Estimates, from a fitted model

Columns: ML-estimated bulk modulus [GPa]; ML-estimated linear thermal expansion coefficient [ppm/K]; ML-estimated ΔH_f [eV per atom]; ML-estimated melting point [K]; ML-estimated Debye temperature Θ_D [K]
KAlBr4, 10.1 33.8 -1.67 550 132
Ta0.5W0.5Ge, 201 8.5 -0.17 1900 330
CoS1.85Se0.15 (Pa-3, no. 205), 95 12.8 -0.53 1300 444
AsRh2, 197 9.8 -0.47 1700 334
Mn0.937Fe0.063O, 147 11.8 -1.97 1900 497
Fe0.25Mn0.75, 118 16.1 -0.05 1400 426
Y2Zn2PbO7, 147 8.6 -2.50 1800 406
Gd4Ti(SO)4, 97 11.4 -3.00 1900 326
Mg2MnO4, 153 8.8 -2.63 2000 670
YFI, 28.9 19.7 -2.65 1200 190
TbOs4Sb12, 112 9.4 -0.23 1500 265
SmEuO3, 143 8.5 -3.64 2500 380
RhOs4, 367 5.5 -0.02 2900 457
CeZrTiO6, 151 7.0 -3.55 2000 481
Eu4I6Cl3, 26.6 24.3 -2.16 960 148
ScPb2, 60 17.7 -0.41 1100 174